A fitted model's guesses for materials that may not exist (not first-principles results):

Q: What does ML-r²SCAN give for tetragonal Hf$_2$AlGa$_2$ (P4/mbm)?
A: The rms Fermi velocity ⟨v_F²⟩^(1/2) is 4.45 ×10⁵ m/s.

Q: What does ML-r²SCAN give for orthorhombic Ca$_2$Ni$_3$P$_4$ (Ibam)?
A: The rms Fermi velocity ⟨v_F²⟩^(1/2) is 4.13 ×10⁵ m/s.

Task: estimate the ML-r²SCAN result for cubic Ca$_{19}$Sn$_8$N$_7$ (Fm$\bar{3}$m).
Answer: rms Fermi velocity ⟨v_F²⟩^(1/2) 2.88 ×10⁵ m/s

Task: estimate the ML-r²SCAN result for orthorhombic Rh$_6$Mg$_5$Ga (Cmmm).
Answer: rms Fermi velocity ⟨v_F²⟩^(1/2) 7.29 ×10⁵ m/s

Q: What does ML-r²SCAN give for tetragonal Ba$_5$Ru$_4$Rh (P4/mmm)?
A: The rms Fermi velocity ⟨v_F²⟩^(1/2) is 4.01 ×10⁵ m/s.

Q: What does ML-r²SCAN give for Zr3Ag2 (P4/mmm)?
A: The rms Fermi velocity ⟨v_F²⟩^(1/2) is 3.85 ×10⁵ m/s.

Task: estimate the ML-r2SCAN+rVV10 result for monoclinic CuSiSe$_3$ (C2/m).
Answer: rms Fermi velocity ⟨v_F²⟩^(1/2) 2.98 ×10⁵ m/s

Task: estimate the ML-r²SCAN result for cubic YbPdSb (F$\bar{4}$3m).
Answer: rms Fermi velocity ⟨v_F²⟩^(1/2) 1.63 ×10⁵ m/s

Q: What does ML-r²SCAN give for tetragonal Sr$_2$Ca$_8$Mg (P4/mmm)?
A: The rms Fermi velocity ⟨v_F²⟩^(1/2) is 3.52 ×10⁵ m/s.

Q: What does ML-r²SCAN give for tetragonal RhLi$_2$Si$_2$ (I4/mmm)?
A: The rms Fermi velocity ⟨v_F²⟩^(1/2) is 7.16 ×10⁵ m/s.

Task: estimate the ML-r²SCAN result for tetragonal Mg$_5$TaC$_4$ (I4/m).
Answer: rms Fermi velocity ⟨v_F²⟩^(1/2) 3.23 ×10⁵ m/s

Q: What does ML-r²SCAN give for Hf8Zn10InCo6 (Amm2)?
A: The rms Fermi velocity ⟨v_F²⟩^(1/2) is 2.76 ×10⁵ m/s.

Task: estimate the ML-r²SCAN result for tetragonal ScPd$_{14}$In (P4/mmm).
Answer: rms Fermi velocity ⟨v_F²⟩^(1/2) 3.15 ×10⁵ m/s

Q: What does ML-r²SCAN give for UMnGa12Si3C2 (P-4)?
A: The rms Fermi velocity ⟨v_F²⟩^(1/2) is 3.39 ×10⁵ m/s.

Q: What does ML-r²SCAN give for tetragonal SmScAu$_2$ (P4/mmm)?
A: The rms Fermi velocity ⟨v_F²⟩^(1/2) is 5.71 ×10⁵ m/s.

Q: What does ML-r²SCAN give for CrPt6Al5 (Cmmm)?
A: The rms Fermi velocity ⟨v_F²⟩^(1/2) is 5.72 ×10⁵ m/s.

Q: What does ML-r2SCAN+rVV10 give for ThU3Te (P21/m)?
A: The rms Fermi velocity ⟨v_F²⟩^(1/2) is 2.04 ×10⁵ m/s.

Task: estimate the ML-r²SCAN result for tetragonal CaPt$_2$Ge$_2$ (I4cm).
Answer: rms Fermi velocity ⟨v_F²⟩^(1/2) 6.23 ×10⁵ m/s

Q: What does ML-r²SCAN give for CoRu2Sb6 (P-31m)?
A: The rms Fermi velocity ⟨v_F²⟩^(1/2) is 2.81 ×10⁵ m/s.

Q: What does ML-r²SCAN give for orthorhombic Y$_7$C$_3$ (Immm)?
A: The rms Fermi velocity ⟨v_F²⟩^(1/2) is 2.10 ×10⁵ m/s.

Q: What does ML-r²SCAN give for Sc4BSeO2 (Cm)?
A: The rms Fermi velocity ⟨v_F²⟩^(1/2) is 3.65 ×10⁵ m/s.

Q: What does ML-r2SCAN+rVV10 give for SrPtTe (P213)?
A: The rms Fermi velocity ⟨v_F²⟩^(1/2) is 3.36 ×10⁵ m/s.

Q: What does ML-r²SCAN give for tetragonal Sc$_5$ZnAl$_4$ (P4/mmm)?
A: The rms Fermi velocity ⟨v_F²⟩^(1/2) is 4.10 ×10⁵ m/s.

Task: estimate the ML-r²SCAN result for CoMg5 (Pmma).
Answer: rms Fermi velocity ⟨v_F²⟩^(1/2) 5.16 ×10⁵ m/s

Q: What does ML-r²SCAN give for F3Pd3Zn (C2/m)?
A: The rms Fermi velocity ⟨v_F²⟩^(1/2) is 4.13 ×10⁵ m/s.

Q: What does ML-r²SCAN give for Ba2Al2GaIr4 (Pmmn)?
A: The rms Fermi velocity ⟨v_F²⟩^(1/2) is 4.38 ×10⁵ m/s.

Q: What does ML-r²SCAN give for tetragonal LaFe$_4$Cu$_8$ (I4/mmm)?
A: The rms Fermi velocity ⟨v_F²⟩^(1/2) is 2.97 ×10⁵ m/s.

Q: What does ML-r²SCAN give for monoclinic Dy$_2$Co$_3$Si$_5$ (C2/c)?
A: The rms Fermi velocity ⟨v_F²⟩^(1/2) is 2.73 ×10⁵ m/s.

Q: What does ML-r²SCAN give for Y6SbGa2Se3 (C2/m)?
A: The rms Fermi velocity ⟨v_F²⟩^(1/2) is 4.60 ×10⁵ m/s.

Task: estimate the ML-r2SCAN+U+rVV10 result for trigonal Na$_2$LiNiBr$_6$ (P$\bar{3}$m1).
Answer: rms Fermi velocity ⟨v_F²⟩^(1/2) 2.03 ×10⁵ m/s

Q: What does ML-r2SCAN+rVV10 give for rhombohedral Ag$_4$Sb$_3$Se$_8$ (R$\bar{3}$m)?
A: The rms Fermi velocity ⟨v_F²⟩^(1/2) is 3.42 ×10⁵ m/s.

Q: What does ML-r²SCAN give for Sc7NbFe2Co6 (Imm2)?
A: The rms Fermi velocity ⟨v_F²⟩^(1/2) is 2.35 ×10⁵ m/s.